Estimated by a model fitted to DFT

Compound, Theory, Remark, Work of separation [J/m²]
film of monoclinic CuAl (001) on rhombohedral Sb (0001), surrogate r2SCAN+rVV10, -, 1.18
film of cubic GaAs (111)A on α-SrUO4 (01-12), surrogate r2SCAN+rVV10, -, 1.33
Ce (001) on a LiNbO3 (11−20) substrate, surrogate r2SCAN+rVV10, this method failed a lab check: a work of adhesion's change between two substrates, 2.12
film of fcc Au (111) on orthorhombic BiTi8O7 (010), surrogate r2SCAN+rVV10, -, 2.21
Pm-3m ScAl3(111) on Cmcm YGe(010), surrogate r2SCAN+rVV10, -, 2.17
Hf (0001) on a Na2O (111) substrate, surrogate r2SCAN+rVV10, this method failed a lab check: a work of adhesion's change between two substrates, 0.62
I4/mmm TiAl3(112) on Cmcm NbB(010), surrogate r2SCAN+rVV10, -, 3.96
film of B2 TbMg (100) on monoclinic La2Si2O7 (011), surrogate r2SCAN+rVV10, this method failed a lab check: work of separation, 1.81
film of fcc Cu (111) on β-Mo2N (001), surrogate r2SCAN+rVV10, -, 3.03
film of cubic TmMg (110) on cubic CoSi2 (110), surrogate r2SCAN+rVV10, -, 3.83
film of tetragonal CdGeAs2 (110) on cubic CaO (100), surrogate r2SCAN+rVV10, -, 0.5
film of B2 HoRh (111) on hexagonal Ru7B3 (0001), surrogate r2SCAN+rVV10, -, 4.04